tetragonal copper aluminum diselenide (110) on tetragonal platinum(II) sulfide (112) was studied in ML-r2SCAN+rVV10 with HSE06 band edges, where its barrier height for holes going from CuAlSe2 to PtS equals -0.09 eV. tetragonal tellurium dioxide (101) on rhombohedral calcium cyanamide (01-12) was studied in ML-r2SCAN+rVV10 with HSE06 band edges, where its barrier height for holes going from TeO2 to CaCN2 equals -1.26 eV. fluorite calcium fluoride (110) on orthorhombic magnesium orthosilicate (100) was studied in ML-r2SCAN+rVV10 with HSE06 band edges, where its barrier height for holes going from CaF2 to Mg2SiO4 equals -2.34 eV. Within ML-r2SCAN+rVV10 with HSE06 band edges, Cmcm Gd3NbO7(010) on C2/m AlNbO4(20-1), fit 2 (remark: 4f levels left out) is found to have a barrier height for holes going from Gd3NbO7 to AlNbO4 of 0.68 eV. cubic potassium zinc fluoride (100) on rhombohedral Bi2Te2S(0001) was studied in ML-r2SCAN+rVV10 with HSE06 band edges, where its barrier height for holes going from KZnF3 to Bi2Te2S equals -2.38 eV. orthorhombic phosphorus(010) on cubic scandium fluoride (100) was studied in ML-r2SCAN+rVV10 with HSE06 band edges, where its barrier height for holes going from P to ScF3 equals 6.82 eV. Within ML-r2SCAN+rVV10 with HSE06 band edges, Fm-3m ZrO2(110) on Fm-3m MgSe(100), fit 2 is found to have a barrier height for holes going from ZrO2 to MgSe of -2.64 eV. Fddd RuGa2(111) on Fd-3m Si(111) was studied in ML-r2SCAN+rVV10 with HSE06 band edges, where its barrier height for holes going from RuGa2 to Si equals 0.72 eV. Within ML-r2SCAN+rVV10 with HSE06 band edges, F-43m CdS(110) on Ia-3d Y3Al5O12(100) is found to have a barrier height for holes going from CdS to Y3Al5O12 of 1.74 eV. Within ML-r2SCAN+rVV10 with HSE06 band edges, tetragonal zinc thiogallate (100) on cubic aluminum phosphide (110), lattice match 2 is found to have a barrier height for holes going from ZnGa2S4 to AlP of -0.63 eV. orthorhombic copper antimony disulfide (001) on cubic germanium(100) was studied in ML-r2SCAN+rVV10 with HSE06 band edges, where its barrier height for holes going from CuSbS2 to Ge equals -0.97 eV. Within ML-r2SCAN+rVV10 with HSE06 band edges, rhombohedral Ba3Nb2O8(01-12) on hexagonal boron nitride (0001) is found to have a barrier height for holes going from Ba3Nb2O8 to BN of -0.63 eV.